{"formula": "Er1 H1 S1", "sg": "P-6m2, hexagonal", "xc": "ML-r2SCAN+rVV10", "shear modulus [GPa]": 85}
{"formula": "Ag1 F6 Tl1", "sg": "P-1, triclinic", "xc": "ML-HSE06 hybrid DFT", "estimated band gap [eV]": 2.70}